{"formula": "Bi₃Ga/a-HfO₂ interface", "xc": "ML-r2SCAN", "remark": "a learned potential made the glass; this method failed a lab check", "effective work function (EWF) [eV]": 4.21}
{"formula": "tetragonal ZrO₂(001)/cubic Mg₂Sn(111)", "xc": "ML-r2SCAN+rVV10 with HSE06 band edges", "valence band offset ΔEv (positive if lower in the substrate) [eV]": -5.30}
{"formula": "glassy Ti-Hf-Si-O (cation ratio Ti:Hf:Si = 82:15:3)", "xc": "ML-r2SCAN+rVV10", "remark": "a learned potential made the glass", "Young's modulus E [GPa]": 127}
{"formula": "Ba₂Sr₅Ca", "sg": "Pbam", "case": "barium–calcium anti-site defect pair, charge: 0", "xc": "ML-r2SCAN", "ΔE for site exchange of a nearby atom pair [eV]": -0.12}